Properties predicted by machine learning for real and hypothetical materials (not simulated directly)

| compound | symmetry | system | functional | defect formation energy [eV] |
|---|---|---|---|---|
| rhombohedral Nb₅Ca₆O₁₈ | R3̄m, #166 | neutral O vacancy defect, μ_O at the O-rich limit | ML-r²SCAN | 5.6 |
| triclinic Re₂Mo₄SrSe₈ | P1̄, #2 | neutral Sr vacancy defect, μ_Sr at the Sr-rich limit | ML-r2SCAN+rVV10 | 4.6 |
| tetragonal Ba₄As₂Te | I4₁/amd, #141 | neutral Te vacancy defect, μ_Te at the Te-rich limit | ML-r2SCAN+rVV10 | 4.4 |
| orthorhombic GaCo₄Ce | Cmmm, #65 | neutral Co vacancy defect, μ_Co at the Co-rich limit | ML-r²SCAN | 0.8 |
| tetragonal In₅Pd₂ | I4̄2d, #122 | neutral In vacancy defect, μ_In at the In-rich limit | ML-r²SCAN | 1.0 |
| Ba3Nb4O12 | Im-3m | neutral Ba vacancy, Ba-rich | ML-r²SCAN | 3.6 |
| Mo | Im-3m | neutral Mo vacancy, Mo-rich | ML-r²SCAN | 3.2 |
| Sr2Cu4Zn3Ga | P-4m2 | neutral Ga vacancy, Ga-rich | ML-r²SCAN | 1.3 |
| Y2CuTiS5 | Cmc21 | neutral S vacancy, S-rich | ML-r2SCAN+rVV10 | 3.6 |
| rhombohedral MnGeO₃ | R3̄, #148 | neutral O vacancy defect, μ_O at the O-rich limit | ML-r2SCAN+U | 5.0 |
| ScZn8 | I4/mmm | neutral Zn vacancy, Zn-rich | ML-r²SCAN | 0.3 |
| monoclinic CdPSe₂S | C2/m, #12 | neutral S vacancy defect, μ_S at the S-rich limit | ML-r2SCAN+rVV10 | 1.5 |